{"compound": "cubic MgO", "space_group": "#225", "system": "nitrogen replacing oxygen", "method": "ML-PBE0", "remark": "further charges may be stable", "E(-1/0) - E_VBM [eV]": 2.9}
{"compound": "monoclinic SrAs2", "space_group": "#14", "system": "germanium replacing arsenic", "method": "ML-r²SCAN+rVV10 with HSE06 band edges", "remark": "further charges may be stable", "E(-1/0) - E_VBM [eV]": 0.3}